Calculated results with some random noise added

Q: What does approximate HSE06 give for one Mg atom in place of a host Hf atom next to a single Li interstitial in monoclinic HfO2?
A: The energy released by the reaction Mg_Hf(-2) + Li_i(+1) → Mg_Hf–Li_i(-1) is 0.79 eV.